Surrogate-model predictions

crystal & space group & case & theory & remark & result \\
\hline
beta-Si$_3$N$_4$ & - & V$_{\mathrm{Si}}$-Se$_{\mathrm{N}}$ & ML-estimated HSE06 & shallow levels aren't counted & (2-/3-) defect level above the top of the valence band 3.16 eV \\
wurtzite GaN & P6$_3$mc & P$_{\mathrm{N}}$-Ba$_{\mathrm{Ga}}$ & estimated HSE06 & shallow levels aren't counted & (+/0) defect level above the top of the valence band 1 eV \\
rhombohedral LaAlO3 & R-3c & C on O's site next to S on O's site & surrogate HSE06 & - & pairing energy for Fermi level at the conduction band minimum (energy cost of separating the pair) 0.34 eV \\
zinc-blende Si$_{0.5}$Ge$_{0.5}$ & - & F$_{\mathrm{i}}$-C$_{\mathrm{Ge}}$, ordered alloy & ML-HSE06 & shallow levels aren't counted & (+/-) defect level above the top of the valence band 0.53 eV \\